Estimates for ideal, clean interfaces

Crystal & Functional & Remark & Result \\
\hline
LaCuO3(01-12)/Ta5N6(10-10) interface & ML-r²SCAN+rVV10 & - & work of interfacial separation 7.3 J m⁻² \\
InF3(10-14)/Zn2V2O7(110) interface & ML-r²SCAN+rVV10 & - & work of interfacial separation 1.2 J m⁻² \\
Fm-3m ThGe(100) on I-42d CdSiAs2(101) & ML-r²SCAN+rVV10 & this method failed a lab check: work of separation & work of interfacial separation 1 J m⁻² \\
Ti(0001)/rhombohedral Ga2O3(0001) interface & ML-r²SCAN+rVV10 & this method failed a lab check: work of separation & work of interfacial separation 3.1 J m⁻² \\
PdCoO2(0001)/Nb5Ge3(110) interface & ML-r²SCAN+rVV10 & - & work of interfacial separation 5.5 J m⁻² \\
NiMnSb(111)/GaS(0001) interface & ML-r²SCAN+rVV10 & this method failed a lab check: work of separation & work of interfacial separation 0.8 J m⁻² \\
ZrS2(0001)/InGaSb2(100) [zincblende (110)] interface & ML-r²SCAN+rVV10 & - & work of interfacial separation 0.3 J m⁻² \\
Hf2S(0001)/Ca2Ge(001) interface & ML-r²SCAN+rVV10 & this method failed a lab check: work of separation & work of interfacial separation 1.9 J m⁻² \\
V2B3(111)/SrSn2As2(0001) interface & ML-r²SCAN+rVV10 & - & work of interfacial separation 1.1 J m⁻² \\
AlAsO4(0001)/GaSe(0001) [P6_3/mmc] interface & ML-r²SCAN+rVV10 & - & work of interfacial separation 0.4 J m⁻² \\
MgB2(10-10)/CdAs2O6(10-11) interface & ML-r²SCAN+rVV10 & this method failed a lab check: work of separation & work of interfacial separation 2.6 J m⁻² \\
Mg(10-10)/ZrSe3(001) interface & ML-r²SCAN+rVV10 & this method failed a lab check: work of separation & work of interfacial separation 1 J m⁻² \\
R-3c Zr3O(0001) on P63/mmc NiSb(10-10) & ML-r²SCAN+rVV10 & - & work of interfacial separation 3 J m⁻² \\
B13C2(0001)/TiGe2(010) interface & ML-r²SCAN+rVV10 & - & work of interfacial separation 2.7 J m⁻² \\
TiH2(112)/TaC(100) interface & ML-r²SCAN+rVV10 & - & work of interfacial separation 2.2 J m⁻² \\
Ta(110) on Ta-ended TaN(10−11) (tungsten carbide structure) & ML-r²SCAN+rVV10 & this method has passed no lab check, and failed one on pairs that react & work of separation (WoS) 5 J m⁻² \\